TiRhPtCu (space group Pmmm, orthorhombic) / ML-r2SCAN meta-GGA / K0 225 GPa
Ra2SiS4 (space group Pnma, orthorhombic) / ML-HSE06 hybrid DFT / predicted band gap 4.04 eV
Sc(0001)/orthorhombic perovskite-structured NaTaO3(010) interface / ML-r2SCAN+rVV10 (remark: this method failed a lab check) / work of separation (WoS) 1.56 J/m2
NbSbSe4 (space group C2/m), (100) surface / ML-r2SCAN+rVV10 / work function 5.32 eV